Machine-learning estimates for possibly hypothetical materials (not simulated directly)

According to ML-r²SCAN+rVV10, Rb₆Te₂S [P2] has an E_f of -1.17 eV/atom.
According to ML-r2SCAN meta-GGA, a Na₇Cd₄Ag₃B₂S₁₂(100) slab [I4̄] has a γ_surf of 0.41 J/m^2.
At the ML-r²SCAN with HSE06's shift level, a-(SiO₂)₀.₇₅(BaO)₀.₁₆₃(Nb₂O₅)₀.₀₆(P₂O₅)₀.₀₂₇ (remark: a learned potential made the glass; this method failed a lab check) shows an estimated optical band gap (Tauc) of 4.86 eV.
According to ML-HSE06 + spin-orbit coupling, In0.4375Ga0.5625As/In0.5Al0.25Ga0.25As0.3125P0.6875 on GaAs(001) (remark: this method failed a lab check) has a hole barrier from the first layer into the second layer of 0.54 eV.
According to ML-r²SCAN+rVV10 with HSE06 band edges, Ag(001) on MoO₃(100) (molybdite type) has an n-type barrier height of 0.41 eV.
At the ML-r²SCAN+rVV10 level, Ag₃BiTe₄ [P2/m] shows a plasma frequency of 4.39 eV.
According to ML-r2SCAN meta-GGA, a NbInGeO₆(101) slab [P2₁/c] has a γ_surf of 1.11 J/m^2.
According to ML-r²SCAN+rVV10, a-(La₂O₃)₀.₄₇₂(Al₂O₃)₀.₁₅₄(ZrO₂)₀.₂₉₃(HfO₂)₀.₀₈₁ (remark: a learned potential made the glass) has an energy of formation from the elements of -3.65 eV/atom.
At the ML-r2SCAN meta-GGA level, crystalline IrMo on amorphous HfO2 (remark: a learned potential made the glass; this method failed a lab check) shows an effective metal work function of 4.43 eV.
According to ML-r2SCAN meta-GGA, an Y₃BiO₆(111) slab [Ia3̄] has an ionization potential (IP) of 4.83 eV.
According to ML-r2SCAN meta-GGA, a-(La₂O₃)₀.₉₁(Al₂O₃)₀.₀₉ (remark: a learned potential made the glass) has a static dielectric constant of 25.6.
According to ML-r²SCANh, Y₂ScAl₃O₁₂ [C2/c] has a static k value of 10.7.